# Properties predicted by machine learning for known or invented materials (not simulated directly)

ML-GGA-PBEsol predicts that the Y3InO (110) surface in Pm-3m has a surface energy per unit area of 1.30 J/m².